# Estimates from a network trained on simulations for real and hypothetical materials (not calculations)

* La₂YBi₂ (211) (P4/mbm): ML-r2SCAN+rVV10 surface energy 1.0 J/m2
* Na₂P₃ (001) (Fmmm): ML-r²SCAN surface energy 0.3 J/m2
* Pd₂CuAl (101) (P4/mmm): ML-r²SCAN surface energy 1.8 J/m2
* La₂MgZrO₆ (100) (P2₁/c): ML-r²SCAN surface energy 1.3 J/m2